Machine-learning estimates, not calculations

| Crystal | Theory | Ideal work of separation (W_sep) [J/m2] |
|---|---|---|
| tetragonal V3B2(100) with an orthorhombic Ni2Si(001) overlayer | ML-r²SCAN+rVV10 | 5.22 |